Estimates, from a fitted model

# ML-estimated enthalpy of formation from the elements [eV/atom]; ML-estimated highest Γ-point phonon frequency [cm⁻¹]; ML-estimated melting point T_m [kelvin]; ML-estimated polycrystalline bulk modulus [GPa]
Hf3Co6Ta2: -0.38 260 1900 194
Bi2SN2O10: -0.9 1700 720 37.6
Sc15Ge4: -0.59 270 1800 71
silver hexafluorogermanate: -2.0 630 700 42.1
Li3Ta2H6F19: -2.7 1700 430 19.5
Ba0.05Sr0.95MoO4: -2.7 890 1800 68
Gd5P3: -1.4 260 2100 74
Zr2Cu3: -0.15 230 1200 116
YbGaSe3: -1.4 260 1300 43.3
LiSiRhO4: -2.2 910 1600 131
FeTe0.08S1.25: -0.54 390 1200 45.2
Ba2Li2B10H2O19: -2.7 2100 1000 43.0
Er2Ga (space group I4/mcm, No. 140): -0.55 180 1500 64
NdGd2H3O6: -2.8 2100 1500 103
SnSe2Cl12: -0.63 420 360 9.7
TeGa3: -0.22 210 680 43.3
Na0.094Li0.846CoO2: -1.7 620 1700 156
Na6CoO4: -1.5 560 1200 55
Ca2Fe3Si2: -0.35 390 1500 80
Ba6CoGe3HO13: -2.6 1100 1700 75
CsC: -0.02 1700 850 14.7
Ba3MoC3N8: -0.77 2000 1300 56
TiNi2O4: -2.1 740 2000 184
La0.97Y0.03H3: -0.61 1500 1300 69
Os3Sn: 0.27 200 2100 282
Dy2NiI8: -1.2 210 880 14.2
niobium difluoride: -2.6 480 1300 99
Ag2MoS4: -0.35 490 860 19.6
cupric iodide: -0.23 180 650 17.6
YbIBr2: -1.9 180 980 16.3
FeK8NO8: -1.5 890 910 35.5
CuHgTeBr: -0.36 210 800 29.8